Machine-learning estimates, not calculations

formula, functional, remark, result
Fd-3m HfMo2(111) on I4/mcm Hf2Ge(112), ML-predicted r2SCAN+rVV10, -, separation work 5.4 J/m²
cubic CuS₂(100)/cubic Ir(111), ML-predicted r2SCAN+rVV10, -, separation work 2.1 J/m²
hexagonal AlB₂(10-12)/rhombohedral LaCuO₂(01-12), ML-predicted r2SCAN+rVV10, this method failed a lab check: work of separation, separation work 1.7 J/m²
cubic V(110)/tetragonal Sr₂TiO₄(001), ML-predicted r2SCAN+rVV10, this method failed a lab check: work of separation, separation work 1.6 J/m²
hexagonal MgB₂(10-10)/rhombohedral Sr₂NBr(10-14), ML-predicted r2SCAN+rVV10, this method failed a lab check: work of separation, separation work 2.2 J/m²
Cu3Au(111) on WSi2(110) (molybdenum disilicide structure), ML-predicted r2SCAN+rVV10, "this method has passed no lab check, and failed one on pairs that react", ideal work of separation (W_sep) 3.2 J/m²
P6/mmm TiB2(10-11) on I4/mmm Pt2Si(101), ML-predicted r2SCAN+rVV10, -, separation work 2.9 J/m²
P6/mmm YCo5(0001) on P-4m2 InGaAs2(100) [zincblende (110)], ML-predicted r2SCAN+rVV10, this method failed a lab check: work of separation, separation work 2.2 J/m²
orthorhombic LaBO₃(011)/orthorhombic Mg₂SiO₄(100), ML-predicted r2SCAN+rVV10, -, separation work 2 J/m²
tetragonal NbAs(001)/cubic ThP(100), ML-predicted r2SCAN+rVV10, -, separation work 2.8 J/m²
tetragonal Sr₂ZnN₂(001)/tetragonal AuI(001), ML-predicted r2SCAN+rVV10, -, separation work 0.4 J/m²
orthorhombic TaB(010)/tetragonal MnPt(001), ML-predicted r2SCAN+rVV10, -, separation work 4.8 J/m²
monoclinic Pt₅Se₄(001)/cubic Li₂S(110), ML-predicted r2SCAN+rVV10, this method failed a lab check: work of separation, separation work 0.7 J/m²
cubic CdS(100)/hexagonal YCuO₂(11-20), ML-predicted r2SCAN+rVV10, -, separation work 1 J/m²
cubic Ag(111)/rhombohedral Bi(0001), ML-predicted r2SCAN+rVV10, -, separation work 1 J/m²
Cmcm TlI(010) on Fm-3m CaF2(111), ML-predicted r2SCAN+rVV10, -, separation work 0.3 J/m²
Pm-3m YbPd(110) on Cmmm Nb5B6(010), ML-predicted r2SCAN+rVV10, -, separation work 2.8 J/m²
hexagonal V₂AlC(0001)/cubic TiRe(111), ML-predicted r2SCAN+rVV10, -, separation work 5.3 J/m²
tetragonal MoSi₂(001)/cubic NaI(100), ML-predicted r2SCAN+rVV10, this method failed a lab check: work of separation, separation work 0.4 J/m²
tetragonal CoPt(001)/rhombohedral KPrO₂(10-14), ML-predicted r2SCAN+rVV10, this method failed a lab check: work of separation, separation work 1.1 J/m²
cubic Yb(111)/cubic BaF₂(111), ML-predicted r2SCAN+rVV10, this method failed a lab check: work of separation, separation work 0.6 J/m²
hexagonal Nb₂GaC(0001)/cubic ZrMo₂(111), ML-predicted r2SCAN+rVV10, -, separation work 5.9 J/m²
tetragonal FeNi(001)/orthorhombic ZrPtGe(101), ML-predicted r2SCAN+rVV10, -, separation work 3.6 J/m²
cubic Pt(100)/hexagonal Ti₃Al(10-10), ML-predicted r2SCAN+rVV10, -, separation work 6.4 J/m²
tetragonal NbAs(001)/monoclinic LiTa₃O₈(110), ML-predicted r2SCAN+rVV10, this method failed a lab check: work of separation, separation work 1.7 J/m²
cubic Co₂FeSi(110)/cubic Cu₃VSe₄(110), ML-predicted r2SCAN+rVV10, this method failed a lab check: work of separation, separation work 1.5 J/m²
Cmcm SrSn(001) on P212121 BeO2H2(001), ML-predicted r2SCAN+rVV10, this method failed a lab check: work of separation, separation work 0.5 J/m²
tetragonal LuVO₄(110)/monoclinic MgWO₄(010), ML-predicted r2SCAN+rVV10, -, separation work 0.5 J/m²
hexagonal ZrTe(10-11)/monoclinic Cu₂SiS₃(010), ML-predicted r2SCAN+rVV10, this method failed a lab check: work of separation, separation work 1.9 J/m²
Fm-3m Cu(110) on C2/c Cu6Sn5(100), ML-predicted r2SCAN+rVV10, -, separation work 2.5 J/m²
cubic YB₁₂(110)/monoclinic InNbO₄(010), ML-predicted r2SCAN+rVV10, this method failed a lab check: work of separation, separation work 2.2 J/m²
cubic ScSb(100)/tetragonal Nb₄N₅(100), ML-predicted r2SCAN+rVV10, -, separation work 1.5 J/m²